Approximate values: calculated results with some random noise added.

In the approximate r2SCAN+rVV10 with HSE06 band edges description of WSTe on PtSTe, the electron barrier from the lower sheet into the upper is 0.2 eV.
Using approximate DFT-HSE06, we find that the metastable transition level above valence band (+2/+1) for Sn on Ga's site next to Te on As's site in zinc-blende GaAs (F-43m) is 1.83 eV.
For a nearest-neighbor La_Ca–Vac_F pair in fluorite calcium fluoride (remark: La_Ca–v_F(+2) is lower with its parts further apart), we find the approximate DFT-HSE06 transition level above valence band (+2/+1) to be about 6.29 eV.
For monoclinic NbSe₃(001) deposited on cubic CoGa(110), the work of separation at the approximate r2SCAN+rVV10 level of theory is about 1.50 J/m².
If you need the metastable transition level above valence band (+2/+1) for a nearest-neighbor Al_Zn–Sn_Zn pair in wurtzite zinc(II) oxide (P6₃mc), approximate DFT-HSE06 gives about 2.05 eV.
For the unrelaxed work of separation for the interface between Ta₃Sb and amorphous SiO₂ (remark: a learned potential made the glass), the approximate DFT-r2SCAN value is about 0.77 J/m².
Modelling the Ga–vacancy pair moving on the Zn sublattice in wurtzite zinc(II) oxide (P6₃mc, q=-1) with approximate DFT-r2SCAN, one finds that the migration barrier (within the (0 0 1) plane) is 1.21 eV.
The predicted migration barrier (within the (0 0 1) plane) for Au migration by the interstitial mechanism in MoS2 (P63/mmc, bulk 2H, charge +1) (remark: r2SCAN's barrier changed by -0.11 eV from the smaller supercell to the larger, so it may not be converged in the cell's size), using approximate DFT-r2SCAN, is about 0.6 eV.
Turning to the Ge/Si(111) heterostructure with an interfacial Ge or Si atom replaced by N (impurity sheet density 1.95×10¹⁴ cm⁻²) (remark: another sort of site lies lower), the approximate DFT-r2SCAN partition energy (inside Ge less inside Si) amounts to 0.5 eV.
Based on approximate DFT-r2SCAN, the lowest energy found relative to the nearest pair (charge -3, 4.36 Å apart) for Be on Si's site next to Sc on Si's site in 4H-SiC (P63mc) (remark: Be_Si–Sc_Si can rearrange into a lower defect) is estimated at about -0.14 eV.
In the case of Al on Si's site next to S on Si's site in diamond cubic Si (Fd-3m), the transition level below conduction band (+1/0) from approximate DFT-HSE06 is 0.23 eV.
With exchange and correlation described by approximate DFT-HSE06, the binding energy (positive if they attract) (between neutral defects) for a nearest-neighbor N_O–Si_Ge pair in rutile germanium oxide is -0.11 eV.
